ML estimates for real and hypothetical materials (not simulated directly):

[ML-r2SCAN+rVV10] BaZnCdSb2 [P-3m1]: solar absorptivity of the opaque material = 59.2 %
[ML-r2SCAN+rVV10] AgCd2InS4 [I-42m]: F_vib(100 K) = 25.1 meV atom⁻¹
[ML-r2SCAN meta-GGA] DyPd2In5 [Immm]: shear wave velocity = 1.79 km s⁻¹
[ML-r2SCAN+rVV10] Y5Si3(10-10) on hafnium nitride (100): Φ(Y5Si3) − Φ(HfN) = 1.00 eV
[ML-r2SCAN meta-GGA] Cs3BiNb2O8 [P-3m1]: electron DOS effective mass = 4.4 m_0
[ML-r2SCAN meta-GGA] CaYSn [R3m]: unscreened plasma energy of the conduction electrons = 1.87 eV
[ML-r2SCAN meta-GGA] MgPdGa4 [P2_1/m]: interband imaginary permittivity ε″ at 1.25 eV = 48.9
[ML-r2SCAN shifted to the HSE06 gap] RbAg(NO3)2 [C2/c]: birefringence at a wavelength of 589 nm = 0.223
[ML-r2SCAN shifted to the HSE06 gap] ScSb2O7 [P1]: photovoltaic efficiency limit of a 0.5 μm film from direct optical transitions = 14.3 %
[ML-r2SCAN meta-GGA] YAgSeS [P21]: sub-bandgap reflectance = 0.214
[ML-r2SCAN meta-GGA] C6H8Br2F4N4Pd [C2/c]: bandgap (r2SCAN, SOC not included) = 2.29 eV
[ML-r2SCAN meta-GGA] Pd4Cu5Al [P-1]: color coordinate L* = 82.5
[ML-r2SCAN+rVV10 and HSE06] TbGeH2NO6 [P-1]: ionic permittivity = 4.7
[ML-r2SCAN meta-GGA] Sr2CaGaO6 [C2/m]: density of states at the Fermi energy = 0.510 per eV per atom
[ML-r2SCAN meta-GGA] Ag2BN2Br [C2/c], at 300 K: lattice thermal diffusivity = 0.82 mm²/s
[ML-r2SCAN meta-GGA] PtSe [P42/mmc]: m* of holes parallel to the (001) plane = 0.89 m_0
[ML-r2SCAN with HSE06 band edges] CoZn2AlSe4 [I-42m], Co_Zn, at the allowed chemical potentials that minimize its formation energy (remark: further charges may be stable): defect formation energy ΔH_D,q (q = +1, E_F = E_V) = -0.18 eV
[ML-r2SCAN meta-GGA] HoNiIn4 [Cmcm]: 33 component of the elastic stiffness tensor in Voigt notation = 112 GPa
[ML-r2SCAN meta-GGA] NpRh2Sb2 [I4/mmm]: spectral width of the indefinite-permittivity range = 0.000 eV
[ML-r2SCAN meta-GGA] La3Re2O10 [C2/m]: maximum local spin magnetic moment μ_spin within a sphere = 0.30 μ_B
[ML-r2SCAN+rVV10] Y7Po8 [Fm-3m]: mean atomic volume = 33.3 A^3/atom
[ML-HSE06 hybrid DFT] GdLiTeS [P2_1]: double refraction = 0.086
[ML-r2SCAN meta-GGA] Be2SeO [I-42d]: maximum longitudinal piezoelectric strain constant = 1.9 pC/N
[ML-r2SCAN+rVV10] P63/mmc Ti3AlC2(0001) on P63/mmc Re(0001), fit 2: minimum interfacial distance = 2.65 Å